Surrogate-model predictions

Q: What does estimated r2SCAN+rVV10 give for the WSi-terminated W5Si3-structured W5Si3(110)–Cu(001) interface (remark: this method has passed no lab check, and failed one on pairs that react)?
A: The work of separation is 3.9 J/m².

Task: estimate the estimated r2SCAN+rVV10 result for a HoHg(110) [Pm-3m]/Ca2Ta2O7(110) [Fd-3m] junction (remark: this method failed a lab check: work of separation).
Answer: work of separation 1.5 J/m²

Q: What does estimated r2SCAN+rVV10 give for a ZrSi2(010) [Cmcm]/Nb3Sn(100) [Pm-3n] junction?
A: The work of separation is 4.5 J/m².

Task: estimate the estimated r2SCAN+rVV10 result for a Co2FeAl(110) [Fm-3m]/KI(110) [Fm-3m] junction (remark: this method failed a lab check: work of separation).
Answer: work of separation 0.6 J/m²

Task: estimate the estimated r2SCAN+rVV10 result for a SmRh(110) [Pm-3m]/K2SnCl6(110) [Fm-3m] junction (remark: this method failed a lab check: work of separation).
Answer: work of separation 1.6 J/m²

Q: What does estimated r2SCAN+rVV10 give for a LaAlO3(10-14) [R-3c]/Te(10-10) [P3121] junction?
A: The work of separation is 0.4 J/m².

Task: estimate the estimated r2SCAN+rVV10 result for a Ta2AlC(0001) [P63/mmc]/ZrW2(111) [Fd-3m] junction.
Answer: work of separation 6.7 J/m²

Task: estimate the estimated r2SCAN+rVV10 result for Fd-3m LiGa(111) on Pm-3m SmRh(111).
Answer: work of separation 2.1 J/m²

Task: estimate the estimated r2SCAN+rVV10 result for a Zn(0001) [P63/mmc]/Fe3Al2Si4(001) [Cmcm] junction.
Answer: work of separation 2.3 J/m²

Task: estimate the estimated r2SCAN+rVV10 result for a Tc(10-11) [P63/mmc]/Ag(111) [Fm-3m] junction.
Answer: work of separation 3.1 J/m²

Q: What does estimated r2SCAN+rVV10 give for the molybdenum disilicide-structured WSi2(110)–Na(110) interface (remark: this method has passed no lab check, and failed one on pairs that react)?
A: The work of separation is 1.4 J/m².

Q: What does estimated r2SCAN+rVV10 give for a HfN(100) [Fm-3m]/Mo3Al2C(100) [P4132] junction?
A: The work of separation is 3.5 J/m².

Task: estimate the estimated r2SCAN+rVV10 result for Pm-3m FeCo(110) on Pm-3m BaSnO3(100) (remark: this method failed a lab check: work of separation).
Answer: work of separation 2 J/m²

Task: estimate the estimated r2SCAN+rVV10 result for Pm-3m YPt3(111) on R-3m Bi(01-12).
Answer: work of separation 2 J/m²

Q: What does estimated r2SCAN+rVV10 give for a TaS2(0001) [P63/mmc]/Ba3P4(010) [Fdd2] junction (remark: this method failed a lab check: work of separation)?
A: The work of separation is 1.1 J/m².

Q: What does estimated r2SCAN+rVV10 give for the rutile-structured ZnF2(100)–Sc(0001) interface (remark: this method has passed no lab check, and failed one on pairs that react)?
A: The work of separation is 3.3 J/m².

Task: estimate the estimated r2SCAN+rVV10 result for an YbIn(100) [Pm-3m]/YB2(11-20) [P6/mmm] junction.
Answer: work of separation 2.6 J/m²

Q: What does estimated r2SCAN+rVV10 give for a ZrH2(112) [I4/mmm]/V3B2(110) [P4/mbm] junction?
A: The work of separation is 3.3 J/m².

Q: What does estimated r2SCAN+rVV10 give for a Fe3O4(100) [Fd-3m]/Pd3Sn(110) [Pm-3m] junction?
A: The work of separation is 1.7 J/m².

Q: What does estimated r2SCAN+rVV10 give for a Ta2C(0001) [P-3m1]/NiSi2(110) [Fm-3m] junction?
A: The work of separation is 4.3 J/m².

Q: What does estimated r2SCAN+rVV10 give for an AcH2(111) [Fm-3m]/WS2(0001) [P63/mmc] junction (remark: this method failed a lab check: work of separation)?
A: The work of separation is 0.8 J/m².

Q: What does estimated r2SCAN+rVV10 give for a HfMo2(100) [Fd-3m]/Ti2GaC(0001) [P63/mmc] junction?
A: The work of separation is 4.3 J/m².

Q: What does estimated r2SCAN+rVV10 give for a Sr3Ti2O7(001) [I4/mmm]/Ag2ZnSnS4(110) [I-42m] junction?
A: The work of separation is 0.5 J/m².

Task: estimate the estimated r2SCAN+rVV10 result for P42/nmc HfO2(001) on I4/mmm XeF2(101).
Answer: work of separation 0.5 J/m²